Estimates for ideal, clean interfaces

Task: estimate the ML-predicted r2SCAN+rVV10 result for a film of trigonal La2O2S(01-11) on tetragonal Tb2O2Te(101).
Answer: ideal work of separation 0.9 J m-2

Task: estimate the ML-predicted r2SCAN+rVV10 result for Sc(0001)/Ti-terminated Ti5Si3(0001) (remark: this method has passed no lab check, and failed one on pairs that react).
Answer: ideal work of separation 2.9 J m-2

Task: estimate the ML-predicted r2SCAN+rVV10 result for a film of zircon-type HfSiO4(110) on orthorhombic SiSe2(100).
Answer: ideal work of separation 0.2 J m-2

Q: What does ML-predicted r2SCAN+rVV10 give for a film of hexagonal Hf5Al3N(10-10) on orthorhombic Ru5Si3(110)?
A: The ideal work of separation is 4.2 J m-2.

Q: What does ML-predicted r2SCAN+rVV10 give for a film of fcc Cu(111) on trigonal Hf2N2S(01-11) (remark: this method failed a lab check: work of separation)?
A: The ideal work of separation is 1.5 J m-2.

Q: What does ML-predicted r2SCAN+rVV10 give for a film of CsCl-type ThTe(110) on orthorhombic BaH2(100) (remark: this method failed a lab check: work of separation)?
A: The ideal work of separation is 1.2 J m-2.

Task: estimate the ML-predicted r2SCAN+rVV10 result for a film of tetragonal RbN3(112) on monoclinic As2S3(010).
Answer: ideal work of separation 0.3 J m-2

Task: estimate the ML-predicted r2SCAN+rVV10 result for a film of cubic K2Se(110) on orthorhombic GaO2H(100).
Answer: ideal work of separation 0.5 J m-2

Q: What does ML-predicted r2SCAN+rVV10 give for a film of fcc Rh(111) on B2 ErMg(111)?
A: The ideal work of separation is 4.2 J m-2.

Q: What does ML-predicted r2SCAN+rVV10 give for a film of orthorhombic CaSO4(100) on spinel ZnAl2S4(111)?
A: The ideal work of separation is 0.7 J m-2.

Task: estimate the ML-predicted r2SCAN+rVV10 result for a film of cubic MgAu(100) on fluorite CaF2(111) (remark: this method failed a lab check: work of separation).
Answer: ideal work of separation 0.8 J m-2

Q: What does ML-predicted r2SCAN+rVV10 give for a film of fcc Al(111) on cubic PbS(110) (remark: this method failed a lab check: work of separation)?
A: The ideal work of separation is 0.9 J m-2.

Q: What does ML-predicted r2SCAN+rVV10 give for Im-3m Nb(111) on P63/mmc Pm(0001)?
A: The ideal work of separation is 2.9 J m-2.

Task: estimate the ML-predicted r2SCAN+rVV10 result for Fddd InOF(100) on I-42d MgGeP2(110).
Answer: ideal work of separation 2.2 J m-2

Task: estimate the ML-predicted r2SCAN+rVV10 result for Fm-3m TbAs(100) on I4/mcm Zr2Ni(101).
Answer: ideal work of separation 2.4 J m-2

Task: estimate the ML-predicted r2SCAN+rVV10 result for a film of pyrite-type PdSb2(110) on cubic RbCaF3(110) (remark: this method failed a lab check: work of separation).
Answer: ideal work of separation 0.6 J m-2

Q: What does ML-predicted r2SCAN+rVV10 give for R3m ZrCl2(0001) on Cmcm SnSe(111)?
A: The ideal work of separation is 0.2 J m-2.

Task: estimate the ML-predicted r2SCAN+rVV10 result for a film of cubic ScF3(110) on rock-salt MgO(100).
Answer: ideal work of separation 0.5 J m-2

Q: What does ML-predicted r2SCAN+rVV10 give for a film of cubic YH2(110) on tetragonal MgF2(110) (remark: this method failed a lab check: work of separation)?
A: The ideal work of separation is 1 J m-2.

Task: estimate the ML-predicted r2SCAN+rVV10 result for a film of TaN(10-10) (P-6m2) on InSe(0001) (P63/mmc) (remark: this method failed a lab check: work of separation).
Answer: ideal work of separation 0.3 J m-2

Q: What does ML-predicted r2SCAN+rVV10 give for Pm-3n V3Sn(110) on R-3c AlF3(11-20) (remark: this method failed a lab check: work of separation)?
A: The ideal work of separation is 1.1 J m-2.

Task: estimate the ML-predicted r2SCAN+rVV10 result for a film of rhombohedral MoB2(10-11) on orthorhombic YSi(001).
Answer: ideal work of separation 2.6 J m-2

Q: What does ML-predicted r2SCAN+rVV10 give for a film of L12 HfIr3(100) on cubic CoSi2(110)?
A: The ideal work of separation is 5.1 J m-2.

Task: estimate the ML-predicted r2SCAN+rVV10 result for P4/mmm FeNi(001) on P63/mmc Co(10-10).
Answer: ideal work of separation 5.7 J m-2

Task: estimate the ML-predicted r2SCAN+rVV10 result for Co(0001) on KCl(001) (rock salt structure) (remark: this method failed a lab check: a work of adhesion's change between two substrates).
Answer: ideal work of separation 0.5 J m-2

Task: estimate the ML-predicted r2SCAN+rVV10 result for Cmcm FeAl6(100) on Pm-3n Cr3Si(110).
Answer: ideal work of separation 4.7 J m-2

Task: estimate the ML-predicted r2SCAN+rVV10 result for a film of tetragonal TaO2(101) on rhombohedral NaBiO3(0001) (remark: this method failed a lab check: work of separation).
Answer: ideal work of separation 5.2 J m-2

Q: What does ML-predicted r2SCAN+rVV10 give for a film of hexagonal Dy(0001) on tetragonal Ir3Si(101)?
A: The ideal work of separation is 4.7 J m-2.

Task: estimate the ML-predicted r2SCAN+rVV10 result for R-3m LiRhO2(10-14) on I4/mmm CaO2(001).
Answer: ideal work of separation 0.8 J m-2

Task: estimate the ML-predicted r2SCAN+rVV10 result for a film of cubic PtSn2(111) on tetragonal La2O2Te(103) (remark: this method failed a lab check: work of separation).
Answer: ideal work of separation 0.7 J m-2

Task: estimate the ML-predicted r2SCAN+rVV10 result for Y(0001)/ZrSi2(001) (remark: this method has passed no lab check, and failed one on pairs that react).
Answer: ideal work of separation 2.8 J m-2

Task: estimate the ML-predicted r2SCAN+rVV10 result for a film of tetragonal RbAlF4(100) on orthorhombic BaZnOS(110).
Answer: ideal work of separation 0.6 J m-2